Estimates, from a fitted model

For each compound: ML-estimated band-gap energy [eV]; ML-estimated highest phonon frequency [cm^-1]; ML-estimated static permittivity
RbYGeS4 (space group #4): 3.20 433 10.2
Cs0.92K0.08F: 9.59 177 8.1
Hg0.6Mn0.4Te: 0.78 173 23.0
KGeF3: 5.08 554 8.2
Cs2Cd0.4Hg5.6S7: 1.68 336 15.7
Cr0.97Ba0.03Cl3: 2.20 380 5.5
Li12Cu6Si6O24: 3.35 994 6.8
NaGe3: 0.88 276 17.9
K2VLiTe4: 1.01 389 10.2
K6ZnTe4 (space group P63mc): 2.75 177 7.3
Sc3Fe4AsSe3O18: 2.64 919 12.5
Co(IO3)3: 3.08 855 9.0
Ba3Bi6Pb0.98Cd0.02Se13: 0.52 167 83
Cu0.5985K0.0665Ga0.635Ge0.36Te2: 0.81 243 13.7
KFe(TiO3)2: 2.19 827 22.2
Cu2ClN: 1.98 830 8.0
BaAlCuAsO5: 2.77 921 9.6
NaMgN: 2.19 505 11.4
Zn0.97Cd0.03S: 3.57 324 8.3
RbCsF2: 9.82 171 7.5
Mn7O5F11: 2.32 722 8.9
Li2CoSn3S7.96O0.04: 1.36 394 13.0
RbPbI1.46Br1.54: 2.25 137 17.8
DyAgTe2: 1.17 156 16.9